ML-r²SCAN+rVV10 predicts that trigonal MnRhSe₄ (P3m1, No. 156) has an estimated bandgap energy of 0.00 eV.

ML-r²SCAN+rVV10 with HSE06 band edges gives the tetragonal MnF₂ (110)/hexagonal ZnO (101̄0) interface a barrier height for holes going from MnF₂ to ZnO of 0.28 eV.